Every entry in this file is a machine-learned estimate of what the listed functional would return, not a calculated or measured result. Some random noise has been added.

The entry for a complex of the Ru_Ge substitutional defect and the Na interstitial at nearest-neighbour separation in Ge (Fd-3m) records the ML-HSE06 defect-pair binding energy (all species neutral, positive for attraction) as 1.1 eV.
In this work, the capture energy (drop in energy on adding one neutral interstitial to the neutral cluster) for a single H interstitial added to the vacancy-centred Sn4V cluster in germanium at the ML-HSE06 level is 1.4 eV.
This section concerns fluorite CeO2 containing the Ga-on-Ce substitution and N occupying one O site as nearest neighbours, whose pairing energy (isolated neutral defects minus neutral pair, positive if bound) in ML-HSE06 is about -0.11 eV.
For the CuAu(101)/TiSi2(010) (C49 structure) interface with 2.4e14 H atoms per square centimetre (remark: not checked against measurements), ML-r2SCAN gives the relaxed work of separation (impurity left on the energetically preferred surface) as 1.99 J/m².
The short answer is that the ML-r2SCAN relaxed work of separation (cost per unit area of detaching the film, with the impurity on the more favourable face) for Cr(110) on ZnO(10-10) (wurtzite structure) with H at an areal density of 9.0 nm^-2 trapped beneath the film (remark: not checked against measurements) is 1.1 J/m².
Property: interfacial segregation energy (energy at the preferred interface site, taking the semiconductor interior as zero); system: In on a host lattice site where Ni2B meets Ge(111) (remark: an idealized interface); ML-r2SCAN value: about -0.54 eV.
Turning to interstitial Ta in the first coordination shell of Cu at an interstitial site in monoclinic ZrO2 (remark: all defects neutral), the ML-HSE06 pairwise binding energy amounts to -0.1 eV.
The value we adopt for the ML-HSE06 neutral-pair binding energy (positive when the pair is more stable than its separate neutral parts) of an interstitial Au atom directly beside substitutional W on the C site in diamond is 1.1 eV.
The ML-r2SCAN number for the relaxed work of adhesion of the interface between TiN(001) and WC-ended W2C(110) (ζ-Fe2N structure) containing 7.5 atoms/nm² of B (remark: not checked against measurements) is about 1.7 J/m².
System: an interstitial Au atom in the first coordination shell of substitutional Sb on the O site in rutile GeO2 (remark: all defects neutral); functional: ML-HSE06; binding energy: 1.16 eV.
